Calculated results with some random noise added

Formula	Space group	Case	Functional	Remark	Result
zinc-blende SiGe	F-43m	As on Si's site next to a vacancy of Ge, an ordered alloy	approximate HSE06	As_Si–v_Ge(0) can rearrange into a lower defect; v_Ge(0) can rearrange into a lower defect	binding energy (positive if they attract) (between neutral defects) 2.24 eV
cubic diamond (carbon)	-	S at a substitutional site paired with As at a substitutional site (S$_{\mathrm{C}}$–As$_{\mathrm{C}}$)	approximate HSE06	As_C–S_C(+1) has rearranged away from the named sites; the host may rearrange around As_C–S_C(+1)	binding energy (positive if they attract) (As_C(+1) + S_C(0) → As_C–S_C(+1)) 0.09 eV
hafnon (hafnium silicate)	-	H in an interstitial position paired with a Si-on-Hf antisite defect (H$_{\mathrm{i}}$–Si$_{\mathrm{Hf}}$)	approximate HSE06	some electrons of Si_Hf–H_i(-3) may be the host's own	binding energy (positive if they attract) (Fermi level at the conduction band's bottom) -0.4 eV
corundum (aluminum oxide)	-	Cu in an interstitial position paired with a C dopant on an O site (Cu$_{\mathrm{i}}$–C$_{\mathrm{O}}$)	approximate HSE06	C_O–Cu_i(+8) may not be converged; C_O(+6) may not be converged; a level of C_O–Cu_i may be missing	binding energy (positive if they attract) (C_O(+6) + Cu_i(+2) → C_O–Cu_i(+8)) -3.49 eV
HZO	Pc	Ta dopant on a Hf site paired with a C dopant on an O site (Ta$_{\mathrm{Hf}}$–C$_{\mathrm{O}}$), ordered alloy structure	approximate HSE06	the host may rearrange around C_O–Ta_Hf(+7); C_O–Ta_Hf(+7) may not be converged; the host may rearrange around C_O(+6); C_O(+6) may not be converged	binding energy (positive if they attract) (C_O(+6) + Ta_Hf(+1) → C_O–Ta_Hf(+7)) -0.69 eV
monoclinic hafnia	P2$_{1}$/c	N in an interstitial position paired with a Nb dopant on a Hf site (N$_{\mathrm{i}}$–Nb$_{\mathrm{Hf}}$)	approximate HSE06	Nb_Hf–N_i can rearrange into a lower defect; N_i(-3) can rearrange into a lower defect; the host may rearrange around N_i(-3); N_i can rearrange into a lower defect	binding energy (positive if they attract) (Nb_Hf(-1) + N_i(-3) → Nb_Hf–N_i(-4)) -0.34 eV
diamond cubic Si	Fd-3m	C on Si's site next to a vacancy of Si	approximate HSE06	-	binding energy (positive if they attract) (Fermi level at mid-gap) 0.17 eV
rhombohedral LAO	-	Al vacancy paired with a N dopant on an O site (V$_{\mathrm{Al}}$–N$_{\mathrm{O}}$)	approximate HSE06	-	binding energy (positive if they attract) (Fermi level at mid-gap) -0.54 eV
cubic boron arsenide	F-43m	Si dopant on an As site paired with a Be dopant on a B site (Si$_{\mathrm{As}}$–Be$_{\mathrm{B}}$)	approximate HSE06	-	binding energy (positive if they attract) (Fermi level at mid-gap) -1.15 eV
indium phosphide	-	Sn dopant on an In site paired with a S dopant on a P site (Sn$_{\mathrm{In}}$–S$_{\mathrm{P}}$)	approximate HSE06	-	binding energy (positive if they attract) (S_P(+1) + Sn_In(+1) → S_P–Sn_In(+2)) -0.61 eV
alpha-quartz silica	P3$_{2}$21	O vacancy paired with a Ge dopant on a Si site (V$_{\mathrm{O}}$–Ge$_{\mathrm{Si}}$)	approximate HSE06	the host may rearrange around Ge_Si–v_O(-2)	binding energy (positive if they attract) (Ge_Si(-1) + v_O(-1) → Ge_Si–v_O(-2)) 1.73 eV
α-SnO	P4/nmm	In on Sn's site next to a vacancy of Sn	approximate HSE06	-	binding energy (positive if they attract) (In_Sn(-1) + v_Sn(-2) + 2 h⁺ → In_Sn–v_Sn(-1)) 0.26 eV